Values estimated by a neural network for known or invented materials (not calculations).

With an ML model of the study of a defect (r²SCAN, against HSE06's band edges), we obtain for Co on Te's site in MgHg2Te3 (Imm2) (remark: further charges may be stable) an energy of formation of the defect with the Fermi energy at the gap centre, in the growth limit that favours it of 2.18 eV.

With an ML model of the study of a defect (r²SCAN, against HSE06's band edges), we obtain for interstitial Cl in Cu2MoO4 (Fddd) (remark: further charges may be stable) an energy of formation of the defect with the Fermi energy at the gap centre, in the growth limit that favours it of 1.13 eV.